Estimates for ideal, clean interfaces

Within ML-predicted r²SCAN+rVV10, a film of tetragonal TiAl(001) on tetragonal NbAs(103) is found to have a work of separation of 4.08 J m-2.
a film of hexagonal Hf$_5$Ge$_3$(10-10) on hexagonal NbN(10-11) was studied in ML-predicted r²SCAN+rVV10, where its work of separation equals 3.69 J m-2.
a film of orthorhombic Sr$_3$Sn$_2$O$_7$(100) on half-Heusler LiAlSi(100) was studied in ML-predicted r²SCAN+rVV10, where its work of separation equals 2.07 J m-2.
Within ML-predicted r²SCAN+rVV10, P63/mmc PdTe(10-10) on I4/mmm In(110) is found to have a work of separation of 1.16 J m-2.
Within ML-predicted r²SCAN+rVV10, a film of orthorhombic ZrTe$_5$(010) on tetragonal Pt$_2$Si(101) is found to have a work of separation of 0.88 J m-2.
Within ML-predicted r²SCAN+rVV10, a film of TiSi$_2$(010) [Fddd] on tetragonal Mo$_3$B$_2$(110) is found to have a work of separation of 4.32 J m-2.
Cmmm Nb5B6(010) on P6222 CrSi2(10-10) was studied in ML-predicted r²SCAN+rVV10 (remark: this method failed a lab check: work of separation), where its work of separation equals 4.66 J m-2.
Within ML-predicted r²SCAN+rVV10, a La2SiO5 (100)/BaSnF6 (10-10) junction is found to have a work of separation of 0.47 J m-2.
a film of orthorhombic IrSi(011) on NaCl-type ThP(100) was studied in ML-predicted r²SCAN+rVV10, where its work of separation equals 2.02 J m-2.
a film of face-centered cubic Pt(100) on tetragonal Pr$_2$O$_2$Te(101) was studied in ML-predicted r²SCAN+rVV10 (remark: this method failed a lab check: work of separation), where its work of separation equals 1.69 J m-2.
a film of cubic TaN(100) on hexagonal LiPd(0001) was studied in ML-predicted r²SCAN+rVV10, where its work of separation equals 2.77 J m-2.
a film of cubic TbHg(111) on tetragonal Ti$_3$Ge(110) was studied in ML-predicted r²SCAN+rVV10, where its work of separation equals 2.68 J m-2.
Within ML-predicted r²SCAN+rVV10, a film of rhombohedral ZnTiO$_3$(0001) on SiO$_2$(101) [P4$_1$2$_1$2] is found to have a work of separation of 2.14 J m-2.
Within ML-predicted r²SCAN+rVV10, Pbcn W2C(010) on P63/mmc Lu(0001) is found to have a work of separation of 4.68 J m-2.
Within ML-predicted r²SCAN+rVV10, a film of pyrite-type PdSb$_2$(110) on cubic perovskite RbCaF$_3$(110) (remark: this method failed a lab check: work of separation) is found to have a work of separation of 0.57 J m-2.
Pnma Ir2Si(001) on P-43m Cu3NbSe4(100) was studied in ML-predicted r²SCAN+rVV10 (remark: this method failed a lab check: work of separation), where its work of separation equals 1.18 J m-2.
Within ML-predicted r²SCAN+rVV10, CoAl(110)/Ti-terminated CaTiO$_3$(010) (orthorhombic perovskite type) (remark: this method failed a lab check: a work of adhesion's change between two substrates) is found to have a work of separation of 1.56 J m-2.
a film of tetragonal Sr$_2$TiO$_4$(001) on cubic GaN(100) was studied in ML-predicted r²SCAN+rVV10, where its work of separation equals 1.63 J m-2.
a film of rhombohedral Ni$_3$S$_2$(10-11) on hexagonal HfB$_2$(0001) was studied in ML-predicted r²SCAN+rVV10, where its work of separation equals 3.93 J m-2.
Within ML-predicted r²SCAN+rVV10, a film of β-Co(100) on orthorhombic Cs$_2$S$_3$(110) (remark: this method failed a lab check: work of separation) is found to have a work of separation of 1 J m-2.
a film of orthorhombic ZrSi(010) on orthorhombic La$_2$TiO$_5$(001) was studied in ML-predicted r²SCAN+rVV10 (remark: this method failed a lab check: work of separation), where its work of separation equals 1.7 J m-2.
Within ML-predicted r²SCAN+rVV10, Immm K2PtS2(011) on Fm-3m YN(100) is found to have a work of separation of 0.58 J m-2.
a film of tetragonal W$_2$B(001) on L12 PaIr$_3$(100) was studied in ML-predicted r²SCAN+rVV10, where its work of separation equals 6.82 J m-2.
Within ML-predicted r²SCAN+rVV10, I4/mmm NbGa3(101) on Cmc21 Zn2PN3(100) (remark: this method failed a lab check: work of separation) is found to have a work of separation of 1.42 J m-2.